Properties predicted by machine learning for materials that may not exist

Within ML-HSEsol, Li5 Na1 Te3 (P3m1) is found to have a ΔE<sub>f</sub> of -1.1 eV per atom.